Approximate values from a learned model for real and hypothetical materials (not simulated directly):

With ML-r2SCAN+rVV10 with HSE06 band edges, we obtain for TiAl(101) on YF3(010) (β-YF3 structure) an electron Schottky barrier of 3.13 eV. Calculations on Zr-terminated CaZrO₃ (010) with an Al (111) overlayer with ML-r2SCAN+rVV10 with HSE06 band edges yield an electron Schottky barrier of 1.52 eV. Calculations on Re(0001) on Zr-ended SrZrO3(010) (orthorhombic perovskite structure) with ML-r2SCAN+rVV10 with HSE06 band edges yield an electron Schottky barrier of 1.91 eV. With ML-r2SCAN+rVV10 with HSE06 band edges, we obtain for Be(0001) on Nb2O5(100) (B-type pentoxide structure) an electron Schottky barrier of 0.46 eV. Calculations on KBr (001) with a Cd (0001) overlayer with ML-r2SCAN+rVV10 with HSE06 band edges yield an electron Schottky barrier of 2.37 eV. With ML-r2SCAN+rVV10 with HSE06 band edges, we obtain for Ir(001) on LiYF4(101) (scheelite structure) an electron Schottky barrier of 4.91 eV. Calculations on Ca-terminated CaTiO₃ (010) with an Al (001) overlayer with ML-r2SCAN+rVV10 with HSE06 band edges yield an electron Schottky barrier of 0.22 eV. With ML-r2SCAN+rVV10 with HSE06 band edges, we obtain for HfGeO₄ (112) with a Bi (0001) overlayer an electron Schottky barrier of 2.87 eV. With ML-r2SCAN+rVV10 with HSE06 band edges, we obtain for LaInO₃ (100) with a Ga (010) overlayer an electron Schottky barrier of 1.15 eV. Calculations on CuAu(101) on AlN(11−20) (wurtzite structure) with ML-r2SCAN+rVV10 with HSE06 band edges yield an electron Schottky barrier of 3.21 eV. With ML-r2SCAN+rVV10 with HSE06 band edges, we obtain for SrHfO₃ (001) with a Zn (0001) overlayer an electron Schottky barrier of 1.96 eV. Calculations on corundum-structured In₂O₃ (0001) with a Sn (100) overlayer with ML-r2SCAN+rVV10 with HSE06 band edges yield an electron Schottky barrier of -0.49 eV.